Estimated by a model fitted to DFT

cubic NaH(100) grown on tetragonal Ba$_{2}$ZrS$_{4}$(001) was studied in surrogate r²SCAN+rVV10, where its interfacial work of separation equals 0.3 J/m^2. trigonal Ta$_{2}$C(0001) grown on hexagonal Ta$_{4}$AlC$_{3}$(0001) was studied in surrogate r²SCAN+rVV10, where its interfacial work of separation equals 6.4 J/m^2. Within surrogate r²SCAN+rVV10, orthorhombic SrCaSi(001) grown on tetragonal LaOCl(001) is found to have an interfacial work of separation of 0.5 J/m^2. Within surrogate r²SCAN+rVV10, Fm-3m Pd(110) on P4/mbm Ta3B2(100) is found to have an interfacial work of separation of 5.7 J/m^2.